Q: What does ML-HSE give for SrScZrN3 [C2/c]?
A: The ε∞ is 6.67.

Task: estimate the ML-r²SCAN result for the cesium mercury indium bromide Cs2HgInBr6 [Fm-3m].
Answer: estimated VBM–CBM gap 0.00 eV

Q: What does ML-r2SCAN+rVV10 with HSE06 band edges give for the Rh(111)/monolayer PtSe2 contact (remark: this method failed a lab check)?
A: The φBn is 1.17 eV.

Task: estimate the ML-r2SCAN+U result for CaMn3O5 [P21/m].
Answer: valence-band hole effective mass 3.07 m_0

Q: What does ML-r2SCAN+rVV10 with HSE06 band edges give for P6222 NbGe2(10-10) on P-3m1 CaMg2N2(0001) (remark: this method failed a lab check)?
A: The φBn is 1.77 eV.

Q: What does ML-r²SCAN give for Y as a dilute alloying solute in elemental tantalum (Ta) [P6_3/mmc]?
A: The E_sol relative to the pure solute element is 1.81 eV.

Q: What does ML-HSE give for the (010) face of TaCs3O2Cl4 [C2/c] (from the bulk band edges)?
A: The ionization potential is 6.31 eV.

Task: estimate the ML-r2SCAN+rVV10 result for NbTlK3O3F3 [R3c].
Answer: electron band mass 1.93 m_0

Task: estimate the ML-r²SCAN result for amorphous Ge–Nb–Al–O–N (21.5 at.% Ge, 9.7 at.% Nb, 5.9 at.% Al, 36.5 at.% O and 26.4 at.% N) (remark: a learned potential made the glass).
Answer: static k value 13.5

Q: What does ML-r2SCAN+rVV10 give for the aluminum indium nickel selenide AlIn4NiSe6 [R3]?
A: The elastic shear modulus is 15.9 GPa.

Task: estimate the ML-r²SCAN result for TiCuSi glass (atomic ratio Ti:Cu:Si = 57:15:28) (remark: a learned potential made the glass).
Answer: dens. 4.87 g/cm3

Task: estimate the ML-r²SCAN result for intermetallic Ca2PdMo4Al3 [P-4m2].
Answer: estimated VBM–CBM gap 0.00 eV

Q: What does ML-r2SCAN+rVV10 with HSE06 band edges give for the tetragonal Mo2N(001)/monoclinic AlGa3N4(010) [wurtzite (11-20)] interface (remark: this method failed a lab check)?
A: The φBn is 1.33 eV.

Q: What does ML-r²SCAN give for amorphous Mg59Co41 oxide (remark: a learned potential made the glass)?
A: The static k value is 11.9.

Q: What does ML-r2SCAN+rVV10 give for the barium calcium phosphide Ba2CaP2 [Ibam]?
A: The elastic shear modulus is 15.3 GPa.

Task: estimate the ML-r²SCAN result for AgY3SiSe7 [P6_3].
Answer: elastic shear modulus 27.2 GPa